Values estimated by a neural network.

ML-r2SCAN+rVV10 run on CoAl(110) bonded to YAlO3(001) (remark: this method failed a lab check) finished: interfacial cleavage energy = 1.63 J m⁻²
ML-r2SCAN+rVV10 run on Ag(001) bonded to NaTaO3(120) (remark: this method failed a lab check) finished: interfacial cleavage energy = 0.49 J m⁻²
ML-r2SCAN+rVV10 run on Ag(111) bonded to RuO2(100) (remark: this method failed a lab check) finished: interfacial cleavage energy = 1.25 J m⁻²
ML-r2SCAN+rVV10 run on TiN(001) on BeAl2O4(100) (olivine structure) (remark: this method failed a lab check) finished: interfacial cleavage energy = 1.34 J m⁻²
ML-r2SCAN+rVV10 run on Al(001) bonded to NaF(001) (remark: this method failed a lab check) finished: interfacial cleavage energy = 0.28 J m⁻²
ML-r2SCAN+rVV10 run on Co(0001) bonded to CoSi2(111) (remark: this method failed a lab check) finished: interfacial cleavage energy = 3.94 J m⁻²
ML-r2SCAN+rVV10 run on Ti(0001) bonded to Ni2B(112) (remark: this method failed a lab check) finished: interfacial cleavage energy = 5.16 J m⁻²
ML-r2SCAN+rVV10 run on Cu(001) bonded to Na2O(111) (remark: this method failed a lab check) finished: interfacial cleavage energy = 0.54 J m⁻²
ML-r2SCAN+rVV10 run on Li(110) bonded to corundum-type Al2O3(0001) (remark: this method failed a lab check) finished: interfacial cleavage energy = 1.69 J m⁻²
ML-r2SCAN+rVV10 run on Cu(111) bonded to LaOCl(001) (remark: this method failed a lab check) finished: interfacial cleavage energy = 0.44 J m⁻²
ML-r2SCAN+rVV10 run on Pt(001) bonded to VN(001) (remark: this method failed a lab check) finished: interfacial cleavage energy = 2.62 J m⁻²
ML-r2SCAN+rVV10 run on CuPd(110) bonded to LaInO3(010) (remark: this method failed a lab check) finished: interfacial cleavage energy = 2.03 J m⁻²
ML-r2SCAN+rVV10 run on Ag(111) bonded to PtSi(111) (remark: this method failed a lab check) finished: interfacial cleavage energy = 2.16 J m⁻²
ML-r2SCAN+rVV10 run on Pd(111) bonded to Mo2C(101) (remark: this method failed a lab check) finished: interfacial cleavage energy = 3.98 J m⁻²
ML-r2SCAN+rVV10 run on Rh(001) on In2O3(0001) (corundum structure) (remark: this method failed a lab check) finished: interfacial cleavage energy = 1.65 J m⁻²
ML-r2SCAN+rVV10 run on Ru(0001) bonded to ZrC(110) (remark: this method failed a lab check) finished: interfacial cleavage energy = 4.83 J m⁻²